Values estimated by a neural network

When the GaAsP (P content 87.5%)/GaAsP (P content 12.5%) heterojunction, pseudomorphic on GaAs(001) is calculated with ML-HSE06+SOC (remark: this method failed a lab check), the hole barrier from the first layer into the second is -0.19 eV.
We ran ML-HSE06+SOC on the In₀.₉₃₇₅Al₀.₀₆₂₅As₀.₅₆₂₅P₀.₄₃₇₅/AlAsSb (Sb content 50%) heterojunction, pseudomorphic on InP(001) (remark: this method failed a lab check) and found that its hole barrier from the first layer into the second is -0.12 eV.
When the In₀.₈₁₂₅Al₀.₁₈₇₅As₀.₃₇₅P₀.₆₂₅/CdSSe (Se content 31.25%) heterojunction, pseudomorphic on InP(001) is calculated with ML-HSE06+SOC (remark: this method failed a lab check), the hole barrier from the first layer into the second is 0.77 eV.
We ran ML-HSE06+SOC on the In₀.₄₃₇₅Ga₀.₅₆₂₅P₀.₅₆₂₅Sb₀.₄₃₇₅/ZnSeTe (Te content 50%) heterojunction, pseudomorphic on InP(001) (remark: this method failed a lab check) and found that its hole barrier from the first layer into the second is 0.62 eV.
When the InGaP (In content 62.5%)/InAlAs (In content 75%) heterojunction, pseudomorphic on In₀.₁₈₇₅Ga₀.₈₁₂₅As(001) is calculated with ML-HSE06+SOC (remark: this method failed a lab check), the hole barrier from the first layer into the second is -0.50 eV.
When the InAlSb (In content 12.5%)/InAsSb (Sb content 12.5%) heterojunction, pseudomorphic on InAs(001) is calculated with ML-HSE06+SOC (remark: this method failed a lab check), the hole barrier from the first layer into the second is 0.18 eV.
We ran ML-HSE06+SOC on Al0.125Ga0.875As/In0.1875Al0.5Ga0.3125As0.4375P0.5625 on In0.1875Ga0.8125As(110) (remark: this method failed a lab check) and found that its hole barrier from the first layer into the second is 0.41 eV.
When the In₀.₉₃₇₅Al₀.₀₆₂₅As₀.₁₂₅P₀.₈₇₅/InGaAs (In content 75%) heterojunction, pseudomorphic on GaAs(110) is calculated with ML-HSE06+SOC (remark: this method failed a lab check), the hole barrier from the first layer into the second is -0.51 eV.
We ran ML-HSE06+SOC on the InGaAs (In content 93.75%)/In₀.₂₅Al₀.₄₃₇₅Ga₀.₃₁₂₅Sb heterojunction, pseudomorphic on GaSb(110) (remark: this method failed a lab check) and found that its hole barrier from the first layer into the second is -0.54 eV.
When Al0.0625Ga0.9375As0.0625Sb0.9375/In0.125Ga0.875Sb on GaSb(001) is calculated with ML-HSE06+SOC (remark: this method failed a lab check), the hole barrier from the first layer into the second is -0.09 eV.
When Zn0.375Cd0.625Se/GaSb on GaAs(001) is calculated with ML-HSE06+SOC (remark: this method failed a lab check), the hole barrier from the first layer into the second is -1.75 eV.
When the InAlAs (In content 50%)/In₀.₆₈₇₅Al₀.₃₁₂₅As₀.₆₈₇₅Sb₀.₃₁₂₅ heterojunction, pseudomorphic on In₀.₅₆₂₅Al₀.₄₃₇₅Sb(001) is calculated with ML-HSE06+SOC (remark: this method failed a lab check), the hole barrier from the first layer into the second is -0.17 eV.
When the InPSb (Sb content 31.25%)/indium arsenide heterojunction, pseudomorphic on InAs(110) is calculated with ML-HSE06+SOC (remark: this method failed a lab check), the hole barrier from the first layer into the second is 0.12 eV.
When Si0.71875Ge0.28125/Si0.3125Ge0.6875 on Si(110) is calculated with ML-HSE06+SOC (remark: this method failed a lab check), the hole barrier from the first layer into the second is -0.44 eV.
We ran ML-HSE06+SOC on the aluminum phosphide/Al₀.₁₂₅Ga₀.₈₇₅As₀.₅₆₂₅Sb₀.₄₃₇₅ heterojunction, pseudomorphic on GaAs(110) (remark: this method failed a lab check) and found that its hole barrier from the first layer into the second is -1.51 eV.
We ran ML-HSE06+SOC on the Al₀.₀₆₂₅Ga₀.₉₃₇₅As₀.₈₁₂₅Sb₀.₁₈₇₅/In₀.₁₂₅Ga₀.₈₇₅As₀.₁₂₅Sb₀.₈₇₅ heterojunction, pseudomorphic on InP(001) (remark: this method failed a lab check) and found that its hole barrier from the first layer into the second is -0.54 eV.
We ran ML-HSE06+SOC on Zn0.5Cd0.5Se/Zn0.375Cd0.625S0.4375Se0.5625 on GaAs(001) (remark: this method failed a lab check) and found that its hole barrier from the first layer into the second is 0.24 eV.
We ran ML-HSE06+SOC on the InGaP (In content 75%)/MgSeTe (Te content 68.75%) heterojunction, pseudomorphic on GaSb(001) (remark: this method failed a lab check) and found that its hole barrier from the first layer into the second is 0.59 eV.
When Al0.8125Ga0.1875Sb/In0.3125Al0.5625Ga0.125Sb on GaSb(001) is calculated with ML-HSE06+SOC (remark: this method failed a lab check), the hole barrier from the first layer into the second is -0.22 eV.
We ran ML-HSE06+SOC on the In₀.₈₇₅Ga₀.₁₂₅As₀.₄₃₇₅P₀.₅₆₂₅/In₀.₂₅Al₀.₁₈₇₅Ga₀.₅₆₂₅As₀.₆₈₇₅Sb₀.₃₁₂₅ heterojunction, pseudomorphic on Ge₀.₉₀₆₂₅Sn₀.₀₉₃₇₅(110) (remark: this method failed a lab check) and found that its hole barrier from the first layer into the second is -0.46 eV.
When the InAlP (In content 68.75%)/GaAlSb (Ga content 56.25%) heterojunction, pseudomorphic on AlAs₀.₇₅P₀.₂₅(001) is calculated with ML-HSE06+SOC (remark: this method failed a lab check), the hole barrier from the first layer into the second is -1.49 eV.
When the AlAs₀.₀₆₂₅P₀.₃₇₅Sb₀.₅₆₂₅/In₀.₁₈₇₅Al₀.₄₃₇₅Ga₀.₃₇₅Sb heterojunction, pseudomorphic on InP(001) is calculated with ML-HSE06+SOC (remark: this method failed a lab check), the hole barrier from the first layer into the second is -0.84 eV.
We ran ML-HSE06+SOC on the InGaSb (In content 62.5%)/In₀.₂₅Al₀.₄₃₇₅Ga₀.₃₁₂₅Sb heterojunction, pseudomorphic on In₀.₂₅Al₀.₇₅Sb(001) (remark: this method failed a lab check) and found that its hole barrier from the first layer into the second is 0.26 eV.
When the HgMgTe (Hg content 31.25%)/CdMgTe (Cd content 25%) heterojunction, pseudomorphic on CdTe(001) is calculated with ML-HSE06+SOC (remark: this method failed a lab check), the hole barrier from the first layer into the second is 0.24 eV.